Estimated by a model fitted to DFT

| Formula | Method | Separation work [J/m2] |
|---|---|---|
| hexagonal Ti(10-10) covered by cubic SrTl(110) | ML-estimated r²SCAN+rVV10 | 2.12 |
| orthorhombic CoB(210) covered by cubic ScSe(100) | ML-estimated r²SCAN+rVV10 | 2.4 |
| tetragonal Zr3Ge(100) covered by B2 HoHg(100) | ML-estimated r²SCAN+rVV10 | 2.93 |
| B2 SmRh(110) covered by cubic LaMg2(110) | ML-estimated r²SCAN+rVV10 | 2.25 |